Surrogate-model predictions

{"formula": "cuprite Cu2O", "case": "first-neighbour pair formed by Ga occupying one Cu site and a single As atom replacing O", "xc": "estimated HSE06", "binding energy (positive if they attract) (As_O(-1) + Ga_Cu(+1) → As_O–Ga_Cu(0)) [eV]": 1.04}
{"formula": "cubic Sc2O3", "case": "Ge_Sc-Mg_Sc complex", "xc": "ML-predicted HSE06", "energy released by the reaction Ge_Sc(-1) + Mg_Sc(-1) → Ge_Sc–Mg_Sc(-2) [eV]": -0.07}
{"formula": "c-In2O3", "case": "Hf on In's site next to interstitial Be", "xc": "ML-HSE06", "binding energy (positive if they attract) (Hf_In(+1) + Be_i(+2) → Hf_In–Be_i(+3)) [eV]": -0.73}
{"formula": "beta-Ga2O3", "case": "Ge on Ga's site next to interstitial Cr", "xc": "surrogate HSE06", "binding energy with pair and constituents neutral [eV]": 0.11}
{"formula": "monoclinic HfO2", "case": "complex of Lu substituting for Hf and a N_O substitution", "xc": "estimated HSE06", "binding energy of the complex formed via Lu_Hf(-1) + N_O(+4) → Lu_Hf–N_O(+3) [eV]": 1.2}
{"formula": "zinc-blende AlAs", "sg": "F-43m", "case": "Fe_Al-Mn_i pair", "xc": "surrogate HSE06", "neutral binding energy [eV]": 1.4}
{"formula": "rutile GeO2", "case": "Ga on the O sublattice next to the S_O substitutional defect", "xc": "estimated HSE06", "binding energy (positive if they attract) (Ga_O(+3) + S_O(0) → Ga_O–S_O(+3)) [eV]": 1.02}
{"formula": "diamond cubic Si", "sg": "Fd-3m", "case": "chlorine interstitial beside a Pt_Si substitution", "xc": "ML-predicted HSE06", "Fermi-level-dependent binding energy at mid-gap [eV]": 0.96}